Estimates, from a fitted model

For each compound: ML-estimated refractive index; ML-estimated thermal conductivity k [W/(m K)]; ML-estimated highest Raman-active frequency [cm⁻¹]; ML-estimated band gap [eV]; ML-estimated optical dielectric constant
LiCuI3: 2.2, 0.71, 276, 2.1, 4.62
BiLaTe2O9: 2.1, 1.41, 797, 3.2, 4.44
Ca0.2976Cd0.0124Sr0.38Ba0.31F2: 1.5, 1.83, 398, 9.7, 2.13
Nd2GeBe2O7: 1.9, 3.51, 928, 5.5, 3.51
Na3MnPSO7: 1.6, 1.49, 1220, 4.6, 2.48
sodium beryllium tin oxide NaBe0.48Sn1.52O4 (No. 62): 1.9, 4.37, 860, 3.8, 3.33
Ge0.3944Zn0.5916Te0.755Sb0.259: 3.6, 1.57, 235, 0.8, 13.5
WGeO4: 2.5, 6.5, 835, 1.3, 5.7
Ba0.872Mg0.0197Ca0.9633Sr0.147C2O6: 1.7, 1.56, 1519, 6.4, 2.77
BrH4IO3: 1.8, 1.20, 2668, 3.0, 3.32
lanthanum erbium sulfide LaEr3S6: 2.6, 1.51, 338, 2.3, 6.4
Tb0.09La0.91N: 2.9, 2.45, 436, 1.5, 9.5
CuH4Br2O2: 1.8, 2.13, 3039, 2.6, 3.29
Co0.26Fe2.74O4: 2.6, 7.2, 655, 1.8, 6.2
PdCs2AsI3Cl6: 2.0, 0.494, 374, 1.6, 4.02
thallium aluminum sulfide TlAlS2: 2.5, 1.05, 506, 2.7, 6.0
Li3CoO4·8H2O: 1.5, 2.03, 3361, 3.8, 2.43
Ni2Cl3: 2.0, 2.92, 353, 2.5, 4.04
Mg0.035Zr0.0105Y0.0245Ga0.93N: 2.3, 23.0, 720, 3.3, 5.1
Mg4As2O: 2.9, 2.94, 454, 1.7, 7.4
GaH2PbO2F3: 1.7, 1.24, 1925, 4.7, 3.04
Cs4BrN: 2.1, 0.481, 304, 1.3, 4.04
RbGe3BO8: 1.7, 2.20, 1207, 5.0, 2.76
rubidium chromium fluoride RbCrF3 (No. 194): 1.5, 2.01, 451, 4.1, 2.30
MgCs2Ge5O12: 1.7, 1.96, 969, 4.8, 2.94
CaK3NCl4O3: 1.5, 0.88, 1121, 4.1, 2.32
KBaYGe2O6.65S0.35: 1.8, 1.62, 875, 4.4, 3.15
Al2CaGe2O8: 1.6, 2.95, 946, 5.8, 2.64
CoH4CCl3 (No. 194): 1.7, 1.84, 2664, 3.8, 2.97
Te2B: 3.4, 4.50, 682, 1.2, 9.1
Cs3Sb0.9Bi1.1Cl9: 1.9, 0.306, 310, 2.8, 3.64
Sr2SbCl9: 1.7, 0.74, 333, 3.4, 2.93